Surrogate-model predictions

Pm-3m LaMg(110) on Pmmn RuB2(110); ML-r²SCAN+rVV10; work of separation: 3.41 J/m²
P4/mbm Nb$_3$Si$_2$(100) on top of F$\bar{4}$3m zinc selenide (110); ML-r²SCAN+rVV10 (remark: this method failed a lab check: work of separation); work of separation: 1.9 J/m²
Pm-3m Cu3Au(100) on I4/mcm CuAl2(101); ML-r²SCAN+rVV10; work of separation: 3.06 J/m²
P4/mmm MnPd(110) on top of Pnma platinum monogermanide (011); ML-r²SCAN+rVV10; work of separation: 2.46 J/m²
Pnma iridium monosilicide (010) on top of P6$_3$mc molybdenum mononitride (10$\bar{1}$1); ML-r²SCAN+rVV10; work of separation: 3.19 J/m²
I4/mcm copper dialuminide (110) on top of P4/mbm yttrium tetraboride (110); ML-r²SCAN+rVV10; work of separation: 2.83 J/m²
Pm$\bar{3}$m TmTl(110) on top of P6$_3$mc gallium nitride (10$\bar{1}$0); ML-r²SCAN+rVV10 (remark: this method failed a lab check: work of separation); work of separation: 2.45 J/m²
F$\bar{4}$3m indium antimonide (110) on top of P4$_2$/mnm tin dioxide (110); ML-r²SCAN+rVV10; work of separation: 1.06 J/m²
P6/mmm YGa$_2$(11$\bar{2}$0) on top of P$\bar{6}$m2 niobium nitride (10$\bar{1}$2); ML-r²SCAN+rVV10; work of separation: 2.82 J/m²
Ibam V$_6$Si$_5$(011) on top of Pnnm nickel diantimonide (110); ML-r²SCAN+rVV10; work of separation: 2.75 J/m²
Fm$\bar{3}$m palladium(110) on top of Fdd2 platinum tetrafluoride (010); ML-r²SCAN+rVV10 (remark: this method failed a lab check: work of separation); work of separation: 1.8 J/m²
P4/mmm NbIr(101) on top of P2$_1$2$_1$2$_1$ barium germanate (001); ML-r²SCAN+rVV10 (remark: this method failed a lab check: work of separation); work of separation: 1.98 J/m²
P4/mmm TaRu(101) on top of Im$\bar{3}$m sodium(100); ML-r²SCAN+rVV10; work of separation: 1.41 J/m²
Fm$\bar{3}$m lanthanum dihydride (110) on top of Fm$\bar{3}$m magnesium silicide (111); ML-r²SCAN+rVV10 (remark: this method failed a lab check: work of separation); work of separation: 1.22 J/m²
Pnma distrontium germanide (001) on top of Fm$\bar{3}$m calcium sulfide (100); ML-r²SCAN+rVV10; work of separation: 0.6 J/m²
Pm$\bar{3}$m MgAu(110) on top of I4/mcm dizirconium silicide (001); ML-r²SCAN+rVV10; work of separation: 2.61 J/m²